compound & symmetry & theory & mean sound speed [km/s] \\
\hline
Mg$_{7}$Mn$_{16}$Zn$_{8}$CuO$_{48}$ & P$\bar{1}$ & ML-r²SCAN+U & 4.2 \\
Sr$_{4}$S$_{7}$ & P$\bar{1}$ & ML-r2SCAN & 2.9 \\
Ti2C & P-31m & ML-r2SCAN & 4.9 \\
AlGa3N4 & P3m1 & ML-r2SCAN & 5.2 \\
Au$_{2}$AgIn & I$\bar{4}$m2 & ML-r2SCAN & 1.4 \\
Pt$_{5}$CuRh$_{4}$ & P4/mmm & ML-r2SCAN & 2.8 \\
Hf6Zr2C2NO2 & P-4m2 & ML-r2SCAN & 3.4 \\
BaNiLa2O5 & P1 & ML-r²SCAN+U & 3.1 \\
CoSbTe & P2$_{1}$/c & ML-r2SCAN & 3.3 \\
MgNb$_{3}$Te$_{6}$ & P6$_{3}$/mcm & ML-r2SCAN & 2.5 \\
Ag$_{2}$MgGeBa$_{2}$S$_{2}$ & C2 & ML-r²SCAN+rVV10 & 2.3 \\
Ni$_{5}$Al & C2/m & ML-r2SCAN & 3.9 \\
PdAg$_{4}$Au$_{5}$ & P4/mmm & ML-r2SCAN & 1.6 \\
double perovskite LiLa$_{2}$IrO$_{6}$ & - & ML-r2SCAN & 2.9 \\
SrCaZn$_{2}$Ge$_{2}$ & P$\bar{3}$m1 & ML-r2SCAN & 3.2 \\
Zr$_{2}$Pd$_{2}$Au & Cmcm & ML-r2SCAN & 2.4 \\
Ti$_{13}$VW$_{7}$S$_{33}$ & P4$_{2}$/mmc & ML-r2SCAN & 3.5 \\
MnV(PS4)2 & P21/m & ML-r²SCAN+U & 2.6 \\
C$_{24}$H$_{32}$CaSb$_{8}$O$_{4}$S$_{2}$ & P$\bar{1}$ & ML-r²SCAN+rVV10 & 1.9 \\
Sc$_{4}$CoCu$_{2}$Zn & R$\bar{3}$m & ML-r2SCAN & 3.3 \\
CuIrGeS$_{4}$ & Imma & ML-r2SCAN & 3.5 \\
Mg$_{2}$NbPt$_{2}$ & Immm & ML-r2SCAN & 2.5 \\
SrMg12NiRh3Au3 & P1 & ML-r2SCAN & 2.5 \\
Ac$_{3}$Ga$_{4}$Ge$_{2}$ & C2/m & ML-r2SCAN & 2.9 \\
Ca$_{6}$Pd$_{13}$Cd$_{4}$ & Im$\bar{3}$m & ML-r2SCAN & 2.4 \\
ScV$_{2}$Ag & I4/mmm & ML-r2SCAN & 2.9 \\
AuAlSiO$_{4}$ & R3c & ML-r2SCAN & 2.4 \\
Nb16V7Sn4Ge4W & I4/m & ML-r2SCAN & 3.3 \\
LaNi3Ge & Cmme & ML-r2SCAN & 2.6 \\
SrZn$_{11}$Al & C2/m & ML-r2SCAN & 3.1 \\
Sm₂AgCu₂Zr & P3̄m1 & ML-r2SCAN & 2.0 \\
Sr$_{2}$GeSe$_{2}$Te & Cmc2$_{1}$ & ML-r2SCAN & 2.1 \\